Estimates for ideal, clean interfaces

formula  functional  remark  ideal work of separation [J/m2]
Im-3m Na(111) on Pm-3m CoAl(100)  estimated r²SCAN+rVV10  -  1.5
palmierite-type Ba3V2O8(01-12)/rhombohedral RhF3(10-14) interface  estimated r²SCAN+rVV10  -  1.5
Ag(001)/wolframite-type ZnWO4(010) interface  estimated r²SCAN+rVV10  this method failed a lab check: a work of adhesion's change between two substrates  0.7
fcc Cu(111)/C15 YPt2(110) interface  estimated r²SCAN+rVV10  -  3.1